## amorphous Si85Y15 oxynitride with 14% N
ML-r²SCAN results
remark: a learned potential made the glass
estimated E_gap (incl. tail states): 3.93 eV

## CsGaSe2 (I4mm), Mg on Ga's site, in the growth that favours it most
ML-r2SCAN with HSE06 band edges results
remark: further charges may be stable
ΔH_f (E_F = E_VBM + E_g/2): 0.05 eV

## amorphous As21Ge39Si6S29Te5
ML-r2SCAN+D3 results
remark: a learned potential made the glass
formation energy per atom (ΔE_f): -0.08 eV atom⁻¹

## melt-quenched amorphous Al₀.₄₇Ba₀.₃₂Hf₀.₂₁O₀.₆₃₄N₀.₅₄
ML-r²SCAN results
remark: a learned potential made the glass
low-frequency dielectric constant: 13.8

## CaAlSiO₄F (C2/c, no. 15), N-on-O substitution
ML-r2SCAN with HSE06 band edges results
remark: further charges may be stable
(+1/0) CTL above the VBM: 1.49 eV

## PbTiO₃ (P4mm, no. 99), Nd-on-Pb substitution, in the growth regime where the defect forms most readily
ML-r2SCAN with HSE06 band edges results
remark: further charges may be stable
ΔH_f (E_F = E_VBM + E_g/2): -0.08 eV

## In0.9375Ga0.0625As/Cd0.1875Mg0.8125Se on GaSb(001)
ML-HSE06 + SOC results
remark: this method failed a lab check
valence band offset E_v(In₀.₉₃₇₅Ga₀.₀₆₂₅As) − E_v(Cd₀.₁₈₇₅Mg₀.₈₁₂₅Se): 1.44 eV

## Fm3̄m Al(111)/R3̄m TlErS₂(0001) junction
ML-r2SCAN+rVV10 results
remark: this method failed a lab check
interface separation energy: 0.28 J/m2

## Fm3̄m HfN(100)/P4₂/mnm GeO₂(100) junction
ML-r2SCAN+rVV10 results
remark: this method failed a lab check
interface separation energy: 2.89 J/m2

## Ga₃Mo/HfO₂ stack
ML-r²SCAN results
remark: a learned potential made the glass
work of separation W_sep without relaxation: 0.81 J/m2

## Li₄Si₂Hg₂Se₇S (Pmc2₁, no. 26)
ML-HSE06 results
electronic contribution to the dielectric constant: 5.35

## single-layer PbI₂ in contact with Tl(0001)
ML-r2SCAN+rVV10 with HSE06 band edges results
remark: this method failed a lab check
Schottky barrier to the conduction band: -0.43 eV

## GdNiB₅O₁₀(101̄) (P2₁/c, no. 14)
ML-RPBE results
DFT (RPBE) adsorption energy for H*: 0.60 eV

## Ga₂O₃(SeO₃)₂ (P2₁/c, no. 14)
ML-r²SCAN results
electron effective mass m*: 0.48 m0

## film of Pd₂As on Ga₂AsP(001)
ML-r2SCAN with HSE06 band edges results
remark: this method failed a lab check
Schottky barrier to the conduction band: 1.24 eV

## melt-quenched amorphous As₆₀Te₄S₃₆
ML-r2SCAN+D3 results
remark: a learned potential made the glass
estimated bandgap energy with band tails omitted: 1.60 eV

## WS₂ (R3m, no. 160), Fe-on-W substitution
ML-DD-RSH-CAM results
remark: further charges may be stable
acceptor ionization energy (0/−1): 0.44 eV

## GeBi₄Cl₂(101̄6) (P3̄m1, no. 164)
ML-r2SCAN+D4 results
surface energy: 0.31 J/m2

## Cu2FeGeTe2O2 (C2), interstitial Ag
an ML model of the study of a defect (r2SCAN+rVV10, against HSE06's band edges) results
remark: further charges may be stable
defect formation energy at mid-gap under the most favorable growth conditions: 1.21 eV

## CaP₇(101̄) (P2₁/c, no. 14), from the bulk band edges
ML-HSE06 results
E_vac − E_VBM: 4.82 eV

## SrLaCuAlO₅ (Cc, no. 9)
ML-r²SCAN results
electron effective mass m*: 1.40 m0

## SiGe₃–Ba₀.₆Si₀.₄O₁.₄ interface
ML-r2SCAN with hybrid band edges results
remark: a learned potential made the glass; this method failed a lab check
conduction band offset E_c(Ba₀.₆Si₀.₄O₁.₄) − E_c(SiGe₃): 2.56 eV

## Fm-3m HfC(100) on Fm-3m LaS(100)
ML-r2SCAN+rVV10 results
remark: this method failed a lab check
interface separation energy: 1.41 J/m2

## I4̄2d AgGaS₂(101)/P3̄m1 CaZn₂P₂(0001) junction
ML-r2SCAN+rVV10 results
remark: this method failed a lab check
interface separation energy: 0.71 J/m2